Approximate values from a learned model for possibly hypothetical materials:

Within ML-r2SCAN, Ba3CrO6 [Cmc21] is found to have an electronic contribution to the dielectric constant of 4.03.
Within ML-r²SCAN and r²SCAN+rVV10, BiSeS [P21] is found to have an electronic contribution to the dielectric constant of 13.5.
Within ML-r2SCAN, Ta2MnPtSn2 [I-42d] is found to have an electronic contribution to the dielectric constant of 20.7.
NaTaSi2O7 [Pc] was studied in ML-r2SCAN, where its electronic contribution to the dielectric constant equals 3.01.
Within ML-r²SCAN+U and HSE06, CaNi2O4 [P2/c] is found to have an electronic contribution to the dielectric constant of 5.18.
CaB3SbO8 [R-3] was studied in ML-HSE06, on the structure from r²SCAN, where its HSE06 electronic dielectric constant equals 2.88.
Within ML-HSE06, BaBeAsH [P4/nmm] is found to have an electronic contribution to the dielectric constant of 7.17.
Within ML-r²SCAN and r²SCAN+rVV10, K10TmInSe8 [C2] is found to have an electronic contribution to the dielectric constant of 3.54.
Within ML-HSE06, Mn2VF6 [P42/mnm] is found to have an electronic contribution to the dielectric constant of 2.32.
BiZn24V15O64 [Cm] was studied in ML-r2SCAN, where its optical dielectric constant calculated with r2SCAN equals 4.46.
Within ML-r2SCAN, HfC4O4 [I4/mcm] is found to have an optical dielectric constant calculated with r2SCAN of 4.18.
MgCd2Te3 [P-62m] was studied in ML-HSE06, where its electronic contribution to the dielectric constant equals 6.26.
Within ML-HSE06, Li2Si2N8·2H2O [P-1] is found to have an electronic contribution to the dielectric constant of 2.61.
CaMn2O(PO4)2 [Pnma] was studied in ML-r²SCAN and HSE06, where its electronic contribution to the dielectric constant equals 3.36.
Within ML-r²SCANh, Mg2Ga2Se5 [P-3m1] is found to have an electronic contribution to the dielectric constant of 5.90.
Within ML-r²SCAN and r²SCAN+rVV10, ordered Ag3Ta0.5Nb0.5S4 [P-4m2] is found to have an electronic contribution to the dielectric constant of 4.73.
Within ML-HSE06, Ca5Pb3Zr8O24 [R3] is found to have an electronic contribution to the dielectric constant of 4.36.
Within ML-HSE06, Ge2B2Te4O19 [Pm] is found to have an electronic contribution to the dielectric constant of 3.30.
Ca3Mo2Si4O14 [C2/c] was studied in ML-HSE06, where its electronic contribution to the dielectric constant equals 3.23.
Zr2MoSe2O8 [Cmcm] was studied in ML-HSE06, where its electronic contribution to the dielectric constant equals 4.51.
CuSc2O4 [C2/c] was studied in ML-r²SCAN and r²SCAN+rVV10, where its electronic contribution to the dielectric constant equals 5.15.
Within ML-r2SCAN, Be8BBr8Cl3F8 [Pmm2] is found to have an electronic contribution to the dielectric constant of 2.40.
Within ML-r²SCAN+U, Ti2WO7 [C2/m] is found to have an electronic contribution to the dielectric constant of 5.67.
Bi2GeO5 [Pnma] was studied in ML-r2SCAN, where its optical dielectric constant calculated with r2SCAN equals 4.97.